Compound & Space group & Theory & Estimated SOC-corrected minimum direct gap [eV] \\
\hline
KNaEuTaO$_{5}$ & P4/nmm & ML-r²SCAN & 0.82 \\
C$_{4}$H$_{7}$I$_{2}$NO$_{2}$ & Cc & ML-r2SCAN+rVV10 & 2.47 \\
C9H25TaOPbY2 & P-1 & ML-r2SCAN+rVV10 & 2.80 \\
Be$_{3}$(SeO$_{3}$)$_{2}$I$_{2}$ & C2/c & ML-r²SCAN & 3.29 \\
Li5SbO5 & C2/m & ML-HSE06 & 5.22 \\
TlInSb$_{2}$Se$_{6}$ & R3m & ML-r2SCAN+rVV10 & 0.61 \\
CsMn$_{4}$AsTe$_{3}$ & Amm2 & ML-HSE06 & 1.89 \\
Hg$_{2}$CdO$_{2}$(TeO$_{4}$) & P1 & ML-HSE06 & 2.04 \\
AgGa3As2S2 & P-4m2 & ML-HSE06 & 1.19 \\
BaAlAsS$_{4}$ & P2$_{1}$/m & ML-HSE06 & 3.22 \\
Zn2Ga2Sb2TeS & P21 & ML-HSE06 & 1.09 \\
TlPaI$_{6}$ & C2/m & ML-r2SCAN+rVV10 & 1.25 \\